These calculated values have been blurred a little, so none is exact

Formula; Case; Method; Remark; Result
4H-SiC; nearest-neighbor pair of a vacancy on the Si site and a V_C vacancy; approximate HSE06; -; ε(0/-1) measured down from the conduction band edge 1.26 eV
α-Al2O3; complex of a C atom occupying an Al site and Si substituting for Al; approximate HSE06; "C_Al–Si_Al(-2) has rearranged away from the named sites; the host may rearrange around C_Al–Si_Al(-2)"; charge transition level (-1/-2) below the conduction band minimum 2.43 eV
ferroelectric orthorhombic HfO2; In_Hf substitution; approximate HSE06; -; E_C − ε(0/-1) 5.24 eV